Surrogate-model predictions

{"formula": "wurtzite GaN", "sg": "P63mc", "case": "S replacing a N atom paired with a missing Ga atom", "xc": "surrogate HSE06", "binding energy (positive if they attract) (S_N(+1) + v_Ga(-1) → S_N–v_Ga(0)) [eV]": 2.24}
{"formula": "α-Al2O3", "sg": "R-3c", "case": "Ti on Al's site next to interstitial F", "xc": "estimated HSE06", "binding energy at E_F = the valence band's top [eV]": -0.22}
{"formula": "α-quartz SiO2", "sg": "P3221", "case": "B at a Si site next to substitutional K on the Si sublattice", "xc": "estimated HSE06", "binding energy of the pair in charge state +2 [eV]": 2.09}
{"formula": "bulk 2H-MoS2", "case": "Fe atom at an interstitial site beside B at a Mo site", "xc": "ML-HSE06", "binding energy (positive if they attract) (between neutral defects) [eV]": 3.17}
{"formula": "bixbyite In2O3", "case": "Ca on In's site next to interstitial Co", "xc": "surrogate HSE06", "binding energy, neutral complex from neutral partners [eV]": 2.68}
{"formula": "monoclinic HfO2", "case": "interstitial Co next to interstitial F", "xc": "surrogate HSE06", "binding energy (positive if they attract) (Fermi level at the conduction band's bottom) [eV]": 0.21}
{"formula": "zinc-blende InP", "sg": "F-43m", "case": "complex of La on the In site and P in place of one In atom", "xc": "estimated HSE06", "charge-neutral pair binding energy [eV]": 0.37}
{"formula": "β-Ga2O3", "case": "Li_Ga-V_Ga complex", "xc": "ML-HSE06", "binding energy (positive if they attract) (Li_Ga(-2) + v_Ga(-3) → Li_Ga–v_Ga(-5)) [eV]": -1.68}
{"formula": "germanium", "case": "first-neighbour pair formed by H substituting for Ge and an interstitial O atom", "xc": "ML-predicted HSE06", "charge-neutral pair binding energy [eV]": 0.48}
{"formula": "4H-SiC", "sg": "P63mc", "case": "Mn_i defect and the C_Si substitutional defect side by side", "xc": "ML-HSE06", "binding energy of the complex formed via C_Si(0) + Mn_i(+2) → C_Si–Mn_i(+2) [eV]": 1.96}
{"formula": "In0.5Ga0.5As, with In and Ga in alternate (001) planes (the real alloy is mostly random)", "case": "O on the As sublattice and Nb at a site normally held by In on neighbouring sites", "xc": "ML-predicted HSE06", "binding energy evaluated at the conduction band's bottom [eV]": 0.49}
{"formula": "diamond cubic Si", "case": "complex of Li at an interstitial site and Ba substituting for Si at nearest-neighbour separation", "xc": "ML-estimated HSE06", "binding energy in the neutral charge state [eV]": 1.29}
{"formula": "monoclinic ZrO2", "case": "single Ba atom replacing Zr in the first coordination shell of S substituting for O", "xc": "surrogate HSE06", "binding energy (positive if they attract) (Ba_Zr(-2) + S_O(+2) → Ba_Zr–S_O(0)) [eV]": 1.77}
{"formula": "hafnon, HfSiO4", "case": "complex of interstitial Cu and interstitial Mn", "xc": "surrogate HSE06", "fixed-charge binding energy (q = +2) [eV]": 0.2}
{"formula": "β-Si3N4", "case": "Li on Si's site next to Sn on Si's site", "xc": "ML-predicted HSE06", "binding energy of the -2 complex [eV]": 0.21}
{"formula": "HfZrO4", "sg": "Pc", "case": "Sc in place of one Zr atom paired with interstitial H, an ordered alloy", "xc": "ML-predicted HSE06", "binding energy when E_F lies at the conduction band's bottom [eV]": 0}